Output of a DFT surrogate for materials that may not exist (not calculations).

ML-HSE06 hybrid DFT run on cesium yttrium bismuth sulfide (Cs2YBiS) (Pbcm, #57) finished: predicted energy gap = 1.27 eV
ML-HSE06 hybrid DFT run on Cs8LiCu16In7Se32 (P1, #1) finished: predicted energy gap = 0.04 eV
ML-HSE06 hybrid DFT run on Li6Ba8Mg2NF23 (I4_1/a, #88) finished: predicted energy gap = 3.85 eV
ML-HSE06 hybrid DFT run on Ti3GeN (Cmcm, #63) finished: predicted energy gap = 0.00 eV
ML-HSE06 hybrid DFT run on barium sodium neptunium oxide (Ba3Na2Np2O15) (P1, #1) finished: predicted energy gap = 2.90 eV
ML-HSE06 hybrid DFT run on cobalt copper aluminum oxide (CoCuAlO4) (P4_1, #76) finished: predicted energy gap = 2.74 eV
ML-HSE06 hybrid DFT run on cadmium rhodium selenide (Cd3Rh3Se8) (R-3m, #166) finished: predicted energy gap = 0.00 eV
ML-GW (G0W0@r2SCAN) run on thallium hafnium sulfide (Tl2HfS3) (P2_1/m, #11) finished: predicted energy gap = 1.77 eV
ML-DD-r2SCANH with spin-orbit coupling run on Cs3KZr2O6 (P21/m) finished: predicted energy gap = 6.68 eV
ML-HSE06+D3 run on LaSeCl (I2_13, #199) finished: predicted energy gap = 3.52 eV
ML-HSE06 hybrid DFT run on RbAgZrSe2S (P2_1/m, #11) finished: predicted energy gap = 1.16 eV
ML-HSE06 hybrid DFT run on Ag2HgSiTe3S (P1, #1) finished: predicted energy gap = 1.25 eV
ML-HSE06 hybrid DFT run on rubidium potassium platinum selenide (RbKPtSe2) (Imm2, #44) finished: predicted energy gap = 2.02 eV
an ML model of an optimally tuned hybrid with spin-orbit coupling run on AcH18C8N22O10 (Pc, #7) finished: predicted energy gap = 4.85 eV
ML-DD-RSH-CAM with spin-orbit coupling run on yttrium gallium oxide (Y3GaO6) (Cmc2_1, #36) finished: predicted energy gap = 6.89 eV
ML-HSE06 hybrid DFT run on CdPdTeO6 (P-31c, #163) finished: predicted energy gap = 3.21 eV
ML-G0W0 with spin-orbit coupling run on K2I3 (C2/m) finished: predicted energy gap = 3.87 eV
ML-HSE06 hybrid DFT run on AgInGe2As4 (I-4, #82) finished: predicted energy gap = 0.07 eV
ML-HSE06 hybrid DFT run on La4GeP2Se (P2/m, #10) finished: predicted energy gap = 0.00 eV
ML-HSE06 hybrid DFT run on Ge2Nb2O7 (P2_1, #4) finished: predicted energy gap = 2.55 eV
ML-HSE06 with spin-orbit coupling run on Hf4Bi4S7O7 (P-62m, #189) finished: predicted energy gap = 1.32 eV
ML-HSEsol run on Zn30GeTe24S5 (C2, #5) finished: predicted energy gap = 1.22 eV
ML-HSE06 hybrid DFT run on LuMgV3CrS9 (Pm) finished: predicted energy gap = 1.13 eV
ML-HSE06 hybrid DFT run on rubidium uranium oxide (Rb4UO5) (P-1, #2) finished: predicted energy gap = 4.00 eV